Estimates, from a fitted model

ML-estimated band gap [electronvolts]
S₀.₈₉PbO₀.₁₁ 0.65
Sr₂SnO₃F₂ 4.3
Ga₂GeS₆Si 2.8
LaBSe₃O₁₂ 5.2
V₃CN₆ 1.4
NaNb₃Bi₄O₁₂ 3.0
ErScV₂O₈ 3.5
YSb0.8Ta0.2O4 4.4
K₀.₈₅Na₀.₁₅Ag₃Te₂ (C2/m) 0.9
Rb₆Sc₃Ga₃Si₂S₁₆ 3.0
RbTb₂CuS₄ 2.0
CsSb₀.₁₄Bi₀.₈₆ 0.22
Zn₀.₂₁Mn₀.₇₉HfO₂ 2.2
Tb₂Nd₃Fe₃Se₉O₃₀ 2.6
PdO₆Cl₂ 2.4
SbTeIr 0.64
Sr8.007Ge2.043Bi7.949Se21.6S2.4 0.76
NaMn2FeW3O15 1.7
Sr₄Bi₅.₉₉Nd₀.₀₁Se₁₃ 0.57
ScAg(AsSe3)2 1.1
AgTa₀.₉₅V₀.₀₅S₆ (Cc) 1.6
Gd₄S₃O₄ 2.6
Dy₁.₉Eu₀.₁O₂CN₂ 4.1
KV₂N₃O₁₃ 2.6